Estimates, from a fitted model

For each compound: ML-estimated enthalpy of formation [eV per atom]; ML-estimated mean atomic volume [Å^3]; ML-estimated heat conductivity [W m⁻¹ K⁻¹]; ML-estimated linear thermal expansion coefficient [10⁻⁶/K]
Rb5Mg2F9 is -3.34 17.50 1.6 26.2
Na₃Tl₂ is -0.15 28.3 23 41.5
Sm₂Sn₂S₇ (Fd3̄m, no. 227) is -1.38 22.2 1.1 11.6
Sb4Pt is -0.34 26.0 4.2 10.9
GeS0.9O0.1 is -0.40 21.1 1.4 13.0
Fe1.2Mn1.8O4 is -1.92 10.90 6.1 8.9
Sn3Cl2Br4 is -0.96 29.5 0.66 28.0
NdPO₃ is -3.19 13.44 2.7 13.1
CuAs2F12 is -2.14 13.25 2.0 21.9
HfIn2Cl10 is -1.62 27.9 0.9 25.7
KV3O8 is -2.41 13.60 2.2 19.7
AuCl5 (P21/c) is -0.28 27.1 1.3 34.7
Br6Na2Pd is -0.99 28.6 1.0 37.1
Ag₈HgSe₃O₁₁ is -0.55 14.97 0.55 19.9
GdHgI₄ is -1.14 40.4 0.50 24.6
ScClO is -3.34 17.89 8 11.8
NdEu2Fe2Si6 is -0.63 18.47 2.5 12.0
CaPr₂NiS₅ is -1.92 21.3 1.3 13.9
FeSn6 is -0.03 23.8 11 18.1
NaCa3Mg4F15 is -3.95 12.20 3.2 14.4
Na(CuTe)₂ is -0.41 23.2 7.6 27.0
ScO is -3.18 11.30 37 11.9
Eu₂OTe₂ is -2.14 26.1 1.1 16.2
CuGe4 is 0.04 18.31 30 15.4
SrTi is 0.10 33.8 10 16.5
TaAlSe is -0.70 18.05 11 10.3
Lu₀.₀₆La₀.₉₄Zn₂ is -0.35 22.8 10 15.8
ordered ScI₁.₂Br₁.₈ is -1.74 34.0 1.3 23.4
Rb2Mg2SnI4Cl6 is -1.57 33.9 0.53 28.7
Lu3Ni4 is -0.50 17.06 18 12.7
Eu₂B₂S₅ (P2₁/c, no. 14) is -1.42 20.5 2.1 12.9
La3Gd3Fe2O12 is -3.29 14.07 2.5 9.0